Calculated results with some random noise added

approximate HSE06 run on 4H-SiC (space group P63mc), Be on Si's site next to Ti on Si's site finished: pairing energy (neutral defects, energy cost of separating the pair) = -0.02 eV
approximate HSE06 run on monoclinic HfO2 (space group P2_1/c, No. 14), Nb substituting for Hf complexed with Sn substituting for Hf (Nb(Hf)–Sn(Hf)) finished: pairing energy ((Nb(Hf)-Sn(Hf))^{•} formed from Nb(Hf)^{•} + Sn(Hf)^{×}, energy cost of separating the pair) = 0.59 eV
approximate HSE06 run on zircon-type HfSiO4, Ti substituting for Hf complexed with a Si-site vacancy (Ti(Hf)–V(Si)) (remark: Ti_Hf–v_Si(0) can rearrange into a lower defect; the host may rearrange around Ti_Hf–v_Si(0); Ti_Hf–v_Si can rearrange into a lower defect; v_Si(0) can rearrange into a lower defect; v_Si can rearrange into a lower defect) finished: pairing energy (neutral defects, energy cost of separating the pair) = 0.22 eV
approximate HSE06 run on alpha-quartz SiO2 (space group P3_221, No. 154), B substituting for Si complexed with Zr substituting for Si (B(Si)–Zr(Si)) finished: pairing energy (neutral defects, energy cost of separating the pair) = -0.07 eV